Properties predicted by machine learning

When Fe3Sn8Te2RuSe6 (Pnma) is calculated with ML-r²SCAN+rVV10, the mean lattice thermal conductivity with one isotope of each element at 300 K by the Boltzmann equation in r2SCAN is 1.77 W/(m K).
When a Sb(Ga) center in gallium antimonate (P21/c) (at the chemical potential limit most favorable to the defect) is calculated with ML-r²SCAN with HSE06 band edges (remark: further charges may be stable), the formation energy with Fermi level in mid gap is -1.36 eV.
When Al5 As4 P1 (I-4m2) is calculated with ML-r²SCAN+rVV10, the predicted band gap is 1.71 eV.
When the Ag(001)–Si-terminated Mo5Si3(110) (W5Si3 structure) interface is calculated with ML-r²SCAN+rVV10 (remark: this method failed a lab check), the work of separation is 2.07 J/m².
When Y3RuIn (Fmmm) is calculated with ML-DFT (r2SCAN), the plasma frequency is 2.46 eV.
We ran ML-r²SCAN+rVV10 with HSE06 band edges on As on Ga's site in GaGeAsTe (R3m) (in the growth that favours it most) (remark: further charges may be stable) and found that its formation energy with Fermi level in mid gap is 1.10 eV.
We ran ML-vdW-DF3-opt2 on As3 Bi4 H6 Re1 (R-3m) and found that its energy of formation is 0.08 eV per atom.
We ran ML-r²SCAN+U on the beryllium nickel europium oxide Be2NiEuO6 (P63/mmc) and found that its bulk modulus is 168 GPa.
When amorphous In86B14 oxynitride with 39% N is calculated with ML-r²SCAN+rVV10 (remark: a learned potential made the glass), the density is 6.43 g/cm³.
We ran ML-DFT (r2SCAN) on Rh/Sn site exchange in Rh-Sn compound Rh4Sn5 (Fmmm) (charge: 0) and found that its energy to exchange two nearby atoms is 2.52 eV.
We ran ML-DD-RSH-CAM on N on O's site in Sr2GaVO6 (I4/m) (remark: further charges may be stable) and found that its transition level above valence band (0/-1) is 2.23 eV.
When the (10-14) surface of NbTaC2 (P-3m1) is calculated with ML-BEEF-vdW, on RPBE's structures, the adsorption energy of CO by BEEF-vdW is -0.82 eV.
We ran ML-DFT (r2SCAN) on La1 O1 Os1 Sb1 (P4/nmm) and found that its shear modulus is 43.5 GPa.
When CdS(0001) contacted by TiC is calculated with ML-r²SCAN with HSE06 band edges (remark: this method failed a lab check), the electron barrier is 0.07 eV.
We ran ML-HSE06 + SOC on an InAs/In0.25Al0.6875Ga0.0625As heterostructure on a (001) InP substrate (remark: this method failed a lab check) and found that its hole barrier from the first layer into the second is 0.42 eV.
When a (10-14) slab of Nb-Fe compound NbFe3 (R-3m) is calculated with ML-DFT (r2SCAN), the surface energy is 2.70 J/m².
When ML Bi2Te3 contacted by Pt(100) is calculated with ML-r²SCAN+rVV10 with HSE06 band edges (remark: this method failed a lab check), the electron barrier is -0.44 eV.
When a BaTiO3/BaSn0.5Ge0.5O3 heterostructure on a (001) LaScO3 substrate is calculated with an ML model of a dielectric-dependent hybrid + SOC (remark: this method failed a lab check), the electron barrier from the first layer into the second is -1.50 eV.
When CdFeInO4 (Cc) is calculated with ML-r²SCAN+U, the mean electron mass is 0.31 electron masses.
We ran ML-r²SCAN+rVV10 on the (310) surface of Hf2In (I4/mcm) and found that its surface energy is 1.81 J/m².
When Ca4 La1 O24 Pb4 Rh3 Ta4 (P-43m) is calculated with ML-hybrid DFT (HSE06), the predicted band gap is 2.83 eV.
When the copper iron gallium oxide CuFe2GaO5 (C2/m) is calculated with ML-DFT (r2SCAN), the predicted band gap is 0.55 eV.
When the zinc calcium sulfide ZnCaS2 (Pmn21) is calculated with ML-hybrid DFT (HSE06), the predicted band gap is 3.34 eV.
When Ce2 In1 O9 Sb1 Zr1 (P42nm) is calculated with ML-r²SCAN+U, the shear modulus is 66 GPa.